Properties predicted by machine learning:

We ran ML-r2SCAN+D3 on amorphous Ge37Sb9Se36Te18 (remark: a learned potential made the glass) and found that its formation energy per atom (ΔE_f) is -0.07 eV/atom.

When melt-quenched amorphous gallium-silicon-arsenic-tellurium (32 at.% Ga, 11 at.% Si, 50 at.% As and 7 at.% Te) is calculated with ML-r2SCAN+D3 (remark: a learned potential made the glass), the formation energy per atom (ΔE_f) is -0.28 eV/atom.

We ran ML-r2SCAN+D3 on melt-quenched amorphous germanium-arsenic-selenium (12 at.% Ge, 50 at.% As and 38 at.% Se) (remark: a learned potential made the glass) and found that its formation energy per atom (ΔE_f) is 0.00 eV/atom.

We ran ML-r²SCAN on melt-quenched amorphous Al23.2Si14La2.8O46.2N13.8 (remark: a learned potential made the glass) and found that its formation energy per atom (ΔE_f) is -2.62 eV/atom.

When melt-quenched amorphous La16.6Al15.5Si6.6O61.3 is calculated with ML-r²SCAN (remark: a learned potential made the glass), the formation energy per atom (ΔE_f) is -3.38 eV/atom.

We ran ML-r²SCAN on melt-quenched amorphous Si20.1Ti14O61.3N4.6 (remark: a learned potential made the glass) and found that its formation energy per atom (ΔE_f) is -2.80 eV/atom.

We ran ML-r²SCAN on melt-quenched amorphous La16.4Ta11.6Si6.1O65.9 (remark: a learned potential made the glass) and found that its formation energy per atom (ΔE_f) is -3.35 eV/atom.

We ran ML-r²SCAN on melt-quenched amorphous Si32.3Ta2.2Sc1.4O48.1N16 (remark: a learned potential made the glass) and found that its formation energy per atom (ΔE_f) is -2.38 eV/atom.

We ran ML-r2SCAN+D3 on melt-quenched amorphous silicon-arsenic-tellurium-selenium (12 at.% Si, 5 at.% As, 71 at.% Te and 12 at.% Se) (remark: a learned potential made the glass) and found that its formation energy per atom (ΔE_f) is 0.04 eV/atom.

We ran ML-r2SCAN+D3 on melt-quenched amorphous arsenic-antimony-tellurium-sulfur (19 at.% As, 40 at.% Sb, 15 at.% Te and 26 at.% S) (remark: a learned potential made the glass) and found that its formation energy per atom (ΔE_f) is -0.03 eV/atom.

We ran ML-r2SCAN+D3 on amorphous As17Ga15Se50S18 (remark: a learned potential made the glass) and found that its formation energy per atom (ΔE_f) is -0.21 eV/atom.

When amorphous Ge15Ga26S59 is calculated with ML-r2SCAN+D3 (remark: a learned potential made the glass), the formation energy per atom (ΔE_f) is -0.55 eV/atom.